Crystal	Space group	Case	Functional	Remark	Result
amorphous Ge26Al21Te53	-	-	ML-r2SCAN with HSE06's shift	a learned potential made the glass; this method failed a lab check	estimated Tauc optical gap 0.82 eV
CrTlTe2(10-110) surface	R-3m, #166	-	ML-r2SCAN+rVV10	-	E_surf 0.46 J/m^2
V2InK3O8	P-3m1, #164	-	ML-r²SCAN	-	hole mass 3.8 m_0
orthorhombic NiSi (001) on cubic C (110)	-	-	ML-r2SCAN+rVV10 with HSE06 band edges	this method failed a lab check	n-type SBH 4.35 eV
Ba6SbS4(021) surface	Cmcm, #63	-	an ML model of the study of adsorption in HSE06 (starting from r2SCAN+rVV10's structures)	-	CO adsorption energy (HSE06) -1.05 eV
ZrNBr	I4/mcm, #140	-	ML-r2SCAN and r2SCAN+rVV10	-	static dielectric constant κ 16.1
amorphous Sb4S89Se7	-	-	ML-r²SCAN	a learned potential made the glass	static dielectric constant 5.48
Ag3Y2GeTe6	C2/m, #12	-	ML-r2SCAN+rVV10	-	bulk modulus 53 GPa
a-Ni–Ta–B–P (38 at.% Ni, 29 at.% Ta, 22 at.% B and 11 at.% P)	-	-	ML-r²SCAN	a learned potential made the glass	ρ 11.25 g/cm3
WHf3N4	Pm-3m, #221	-	ML-r²SCAN	-	estimated electronic band gap 0.00 eV
Hf2SeTe2 (2L)	-	-	ML-r2SCAN+rVV10	this method failed a lab check	interfacial work of separation 0.344 J/m^2
MnCaSr3O6	R-3c, #167	-	ML-r2SCAN+U	-	hole mass 4.2 m_0
Ir2O3	R-3c, #167	Ir-site Sb	ML-r2SCAN with HSE06 band edges	further charges may be stable	trap level E_t − E_v (-/0) 2.06 eV
GaLa3As4	P-43m, #215	neutral As vacancy, As-rich chemical potentials	ML-r2SCAN+rVV10	-	formation energy 2.23 eV
ScF3	P-31c, #163	-	ML-r²SCAN	-	estimated electronic band gap 7.28 eV
LuSi on H-terminated diamond(001)	-	-	ML-r2SCAN with HSE06 band edges	this method failed a lab check	n-type SBH 4.20 eV